According to ML-r2SCAN, Y2Ge(PO4)2(P2O7) (space group P21212) has a static dielectric constant of 6.8.